compound & theory & remark & effective work function [eV] \\
\hline
GaPt/amorphous ZrO$_{2}$ stack & ML-DFT-r2SCAN & a learned potential made the glass; this method failed a lab check & 4.2 \\
largely disordered LuPb on amorphous HfSiO4 with 7 O/nm² between them & ML-DFT-r2SCAN & a learned potential made the glass; this method failed a lab check & 4.0 \\
crystalline Pt$_{3}$Nb/amorphous ZrO$_{2}$ stack & ML-DFT-r2SCAN & a learned potential made the glass; this method failed a lab check & 4.5 \\
CrGa/amorphous HfO$_{2}$ stack & ML-DFT-r2SCAN & a learned potential made the glass; this method failed a lab check & 3.9 \\
MoZn/amorphous Al$_{2}$O$_{3}$ stack & ML-DFT-r2SCAN & a learned potential made the glass; this method failed a lab check & 3.9 \\
Pd$_{3}$Ca/amorphous ZrO$_{2}$ stack & ML-DFT-r2SCAN & a learned potential made the glass; this method failed a lab check & 4.2 \\
crystalline Zr3Mo on amorphous Al2O3 & ML-DFT-r2SCAN & a learned potential made the glass; this method failed a lab check & 3.6 \\
FeRu/amorphous ZrO$_{2}$ stack & ML-DFT-r2SCAN & a learned potential made the glass; this method failed a lab check & 4.4 \\
Mg$_{3}$Lu/amorphous ZrO$_{2}$ stack & ML-DFT-r2SCAN & a learned potential made the glass; this method failed a lab check & 3.5 \\
NiPt/amorphous ZrO$_{2}$ stack, with 7 interfacial O atoms per nm² & ML-DFT-r2SCAN & a learned potential made the glass; this method failed a lab check & 5.8 \\
crystalline Hf$_{3}$WC$_{4}$/amorphous ZrO$_{2}$ stack, with 2 interfacial O atoms per nm² & ML-DFT-r2SCAN & a learned potential made the glass; this method failed a lab check & 4.5 \\
crystalline ReTiC$_{2}$/amorphous HfO$_{2}$ stack & ML-DFT-r2SCAN & a learned potential made the glass; this method failed a lab check & 4.3 \\
Hf$_{3}$Ag/amorphous SiO$_{2}$ stack & ML-DFT-r2SCAN & a learned potential made the glass; this method failed a lab check & 3.8 \\
largely disordered HfTi on amorphous HfO2 & ML-DFT-r2SCAN & a learned potential made the glass; this method failed a lab check & 3.6 \\
Fe$_{3}$Ti/amorphous Al$_{2}$O$_{3}$ stack, with 7 interfacial O atoms per nm² & ML-DFT-r2SCAN & a learned potential made the glass; this method failed a lab check & 4.7 \\
CaHf/amorphous SiO$_{2}$ stack & ML-DFT-r2SCAN & a learned potential made the glass; this method failed a lab check & 3.0 \\